Neural-network predictions for possibly hypothetical materials.

With ML-RPBE, we obtain for the Fe$_{11}$As$_6$P$_2$ (20-1) surface [C2/m] a RPBE E$_{ad}$(OH) of -0.05 eV.

Calculations on the (110) surface of Zr2Ta2Ni3Pt14Au [P4mm] with ML-RPBE yield a RPBE ΔE$_{ads}$(*H) of -0.46 eV.

Calculations on the ordered In$_{2.5}$Ga$_{2.5}$AgRu$_4$ (11-1) surface [Cm] with an ML model of the study of adsorption in HSE06+D4 (starting from r²SCAN's structures) yield a HSE06-D4 adsorption energy of H$_2$O of -0.66 eV.

Calculations on the (102) surface of ThPd2B2 [I4/mmm] with ML-DFT-r2SCAN yield a r²SCAN adsorption energy of H of -0.76 eV.